interface of β-Ga2O3 with β-(Al0.125Ga0.875)2O3 on β-In0.25Ga1.75O3(001) by an ML model of a dielectric-dependent hybrid + SOC (remark: this method failed a lab check) => hole barrier from the first layer into the second 0.00 eV